Bi$_2$C$_2$Fe$_2$Y$_{15}$ (R-3m, no. 166); ML-r2SCAN; predicted band gap 0.00 eV
Pnma CaTiO3(010) on P-4m2 InGaP2(001) [zincblende (100)]; ML-r2SCAN+rVV10 with HSE06 band edges; valence offset (film less substrate) -2.36 eV